Estimates for ideal, clean interfaces

t-HfO₂(100) covered by HfSe₃(001) was studied in ML-estimated r2SCAN+rVV10, where its work of separation equals 0.68 J m⁻².
Within ML-estimated r2SCAN+rVV10, KErS₂(101̄4) covered by BaZnF₄(010) is found to have a work of separation of 0.63 J m⁻².
Within ML-estimated r2SCAN+rVV10, YGe₃(001) covered by Li(100) is found to have a work of separation of 1.93 J m⁻².
the interface between TiAl(101) and CaO(110) was studied in ML-estimated r2SCAN+rVV10 (remark: this method failed a lab check: a work of adhesion's change between two substrates), where its work of separation equals 2.26 J m⁻².
LiI(100) covered by KErTe₂(101̄1) was studied in ML-estimated r2SCAN+rVV10, where its work of separation equals 0.28 J m⁻².
Te(101̄0) covered by Mo₂C(010) was studied in ML-estimated r2SCAN+rVV10 (remark: this method failed a lab check: work of separation), where its work of separation equals 2.32 J m⁻².
Tb(101̄0) covered by VIr₃(111) was studied in ML-estimated r2SCAN+rVV10, where its work of separation equals 4.14 J m⁻².
LaInO₃(001) covered by Au(110) was studied in ML-estimated r2SCAN+rVV10 (remark: this method failed a lab check: work of separation), where its work of separation equals 1.31 J m⁻².
Within ML-estimated r2SCAN+rVV10, Mo₂N(001) covered by Pt(110) is found to have a work of separation of 3.95 J m⁻².
Within ML-estimated r2SCAN+rVV10, Ni₃B(011) covered by Nb₃Ge(100) is found to have a work of separation of 4.92 J m⁻².
Within ML-estimated r2SCAN+rVV10, P63/mmc C(0001) on Fm-3m Pt(111) is found to have a work of separation of 0.66 J m⁻².
Within ML-estimated r2SCAN+rVV10, ZnTe(110) covered by In(001) (remark: this method failed a lab check: work of separation) is found to have a work of separation of 0.48 J m⁻².